Rough figures, taken from calculations and perturbed at random.

The E_b for Fermi level at the valence band maximum (positive if bound) for As on N's site next to a vacancy of N in wurtzite GaN (P63mc), according to approximate HSE06 hybrid DFT, is about -0.2 eV.
System: Nb(Hf)-V(Hf) in baddeleyite-type hafnium oxide (remark: the host may rearrange around Nb_Hf–v_Hf(+1); Nb_Hf–v_Hf can rearrange into a lower defect; the host may rearrange around v_Hf(0)); functional: approximate PBE0; E_b for (Nb(Hf)-V(Hf))• from Nb(Hf)• + V(Hf)× (positive if bound): about 0.28 eV.
For the cadmium sulfide–CdSe0.3125S0.6875 heterointerface, strained to InP (110), the conduction-band edge of CdS0.6875Se0.3125 above that of CdS expected from approximate HSE06 with spin–orbit coupling is about 0.0 eV.
The valence-band edge of GeTe above that of Bi2Ti4O11 that approximate r²SCAN+rVV10 with HSE06 band edges assigns to rhombohedral germanium telluride (11-20) on top of bismuth tetratitanate (201) is about 3.26 eV.
If you need the E_b for neutral pair from neutral constituents (positive if bound) for Be on Ga's site next to Sn on Ga's site in zinc-blende GaAs (F-43m), approximate HSE06 hybrid DFT gives 2.25 eV.
Within approximate r2SCAN meta-GGA, the E_seg (relative to bulk GaSb) for Cu as an interstitial at the interface of InAs on GaSb(001) (1.33×10¹⁴ per cm²) comes to about -0.13 eV.
The highest saddle-point energy for solute jumps obtained with approximate HSE06 hybrid DFT for vacancy-assisted diffusion of substitutional C on O sites in zircon-type hafnium silicate (doubly negative) (remark: At the highest saddle the closed shell isn't the lowest electronic state) is 3.44 eV.
Turning to vacancy-assisted diffusion of substitutional N on O sites in monoclinic zirconia (singly positive), the approximate r2SCAN meta-GGA migration energy in the (1 0 0) plane amounts to about 2.05 eV.
Property: charge-state transition level (3−/4−) under the CBM; system: Nb(Zr)-V(Zr) in monoclinic zirconia; approximate HSE06 hybrid DFT value: about 0.2 eV.
When germanium (110) on top of zinc thioaluminate (110) is treated with approximate r²SCAN+rVV10 with HSE06 band edges, the valence-band edge of Ge above that of ZnAl2S4 is 2.6 eV.
Result for a Σ3 twist (110) grain boundary in Mo with C in hole 2, approximate r²SCAN (Ansatz, on a learned potential's structure, coarse mesh) level, E_seg per defect: about -1.4 eV.
Approximate r²SCAN+rVV10 | monolayer MoTe2 on In(101) | work of separation without relaxation | about 0.4 J/m2
Within the approximate r2SCAN meta-GGA approximation, the lowest energy found at a separation of 4.61 Å relative to the nearest-neighbor pair (charge state -2) for N on S's site next to Nb on Mo's site in 2H-MoS2 (P63/mmc) takes the value about -0.4 eV.
According to approximate r2SCAN meta-GGA, the E_b for (N(O)-Ti(In))•• from N(O)• + Ti(In)• (positive if bound) for N(O)-Ti(In) in c-indium oxide equals about 0.65 eV.
In approximate r2SCAN meta-GGA, the charge-state transition level (0/1−) referenced to the VBM associated with La on Zr's site next to Sr on Zr's site in monoclinic ZrO2 (P21/c) (remark: the host may rearrange around La_Zr–Sr_Zr(0); the host may rearrange around La_Zr–Sr_Zr(-1)) is about 0.11 eV.
Estimated valence-band edge of ZnS0.5Te0.5 above that of MgS0.875Te0.125 for the ZnTe0.5S0.5–MgTe0.125S0.875 heterointerface, strained to ZnSe (001) (approximate HSE06 with spin–orbit coupling): 1.09 eV.
Turning to vacancy-assisted diffusion of substitutional Ta on Au sites in gold (Au), the approximate r2SCAN meta-GGA diffusion activation energy Q amounts to 2.39 eV.
When As_i in the a-Ti0.50Si0.50 layer of a contact to Si (site 3, coordination 2 Ti + 6 Si, sample 6) is treated with approximate HSE06 with spin–orbit coupling, the bulk-to-site segregation energy is 0.4 eV.
